Rough figures, taken from calculations and perturbed at random

- theta-aluminum(III) oxide, Ga_Al-Si_Al complex: approximate DFT-HSE06 E(+/-) - E_VBM 5.42 eV
- monoclinic hafnium(IV) oxide, La_Hf-N_O complex: approximate DFT-HSE06 (remark: La_Hf–N_O(+5) may not be converged; La_Hf–N_O(+4) may not be converged; the host may rearrange around La_Hf–N_O(+4)) E(5+/4+) - E_VBM 0.2 eV
- cubic Y2O3 (Ia-3), Ca on Y's site: approximate DFT-HSE06 E(0/-) - E_VBM 0.8 eV
- 4H-SiC (P63mc), Ti on Si's site next to interstitial N: approximate DFT-HSE06 (remark: Ti_Si–N_i can rearrange into a lower defect) E(+/0) - E_VBM 0.12 eV